# Output of a DFT surrogate (not simulated directly)

Fr2TlYH6 in Fm-3m by ML-HSE06 hybrid DFT → estimated lowest direct bandgap 2.8 eV
ordered Rb0.5Li0.5LuMo2O8 in P-1 by ML-HSE06 hybrid DFT → estimated lowest direct bandgap 4.9 eV
ordered Hg0.2Mg0.8S in P2_13 by ML-HSE06 hybrid DFT → estimated lowest direct bandgap 3.0 eV
CoAu2F8 in C2 by ML-HSE06 hybrid DFT → estimated lowest direct bandgap 2.5 eV
Ba3GeSe4 in I-43m by ML-HSE06 hybrid DFT → estimated lowest direct bandgap 2.9 eV
Co2Ti8O19 in Amm2 by ML-r2SCAN+U → estimated lowest direct bandgap 1.6 eV
Si14H12I2O6Zn in C2/c by ML-r2SCAN+rVV10 → estimated lowest direct bandgap 2.8 eV
MgInO2 in P2221 by ML-r2SCAN meta-GGA → estimated lowest direct bandgap 1.4 eV
ordered Cs0.5Na0.5AlBr4 in R-3 by ML-r2SCAN+rVV10 → estimated lowest direct bandgap 5.1 eV
RbBaInBr6 in P312 by ML-r2SCAN+rVV10 → estimated lowest direct bandgap 3.4 eV
Mg5GeO4(PO4)2 in P2_12_12_1 by ML-r2SCAN meta-GGA → estimated lowest direct bandgap 5.1 eV
Cu3Ni2As5H5O20 in P-1 by ML-r2SCAN+U → estimated lowest direct bandgap 2.1 eV
Ba2MnF7 in P-1 by ML-r2SCAN+U → estimated lowest direct bandgap 2.2 eV
GeF in Pnma by ML-HSE06 hybrid DFT → estimated lowest direct bandgap 1.8 eV
C10H8Cl2P2PtWV in P-1 by ML-HSE06 hybrid DFT → estimated lowest direct bandgap 2.4 eV
Si2PtO6 in I4_1/amd by ML-r2SCAN+rVV10 → estimated lowest direct bandgap 2.1 eV